# A fitted model's guesses (not simulated directly)

orthorhombic NaHoGeO4 in Pnma, orthorhombic by ML-DFT (r2SCAN) → B0 97 GPa
tetragonal La3YSb4Pd8O4 in P-4m2, tetragonal by ML-DFT (r2SCAN) → B0 109 GPa
cubic Bi3PSe3 in Pm-3m, cubic by ML-r2SCAN+rVV10 → B0 63 GPa
trigonal WMo2N3 in P3m1, trigonal by ML-DFT (r2SCAN) → B0 366 GPa
YAg3PdO4 in Pnma by ML-DFT (r2SCAN) → B0 112 GPa
ZrNb3C2N2 in P63/mmc by ML-DFT (r2SCAN) → B0 302 GPa
tetragonal RhZn2Mg in I-4m2, tetragonal by ML-DFT (r2SCAN) → B0 123 GPa
tetragonal CsPO2N2H4 in P43212, tetragonal by ML-DFT (r2SCAN) → B0 23.7 GPa